Task: estimate the ML-r²SCAN+rVV10 result for rhombohedral InSe(0001)/cubic InAs(111)A (remark: this method failed a lab check).
Answer: work of separation (WoS) 0.31 J m⁻²